Task: estimate the ML-r2SCAN+U and HSE06 result for TlFeNiF6 (space group R-3m).
Answer: high-frequency relative permittivity 2.6

Q: What does ML-DFT (r2SCAN) give for HgGa2MgS5 (space group C2)?
A: The ε_s is 10.

Task: estimate the ML-DFT (r2SCAN) result for a film of MnSi on AlN(10-10).
Answer: interface energy per unit area 3.2 J/m²

Q: What does ML-r2SCAN+D3 give for amorphous Ge11Ga11Se60Si18 (remark: a learned potential made the glass)?
A: The energy of formation per atom is -0.4 eV per atom.